Br14Co8F17K14 in Pna21
functional: ML-r²SCAN+U
shear modulus: 11.1 GPa

As3PdSr2Zn2 in I4mm
functional: ML-HSE06
predicted band gap: 0.00 eV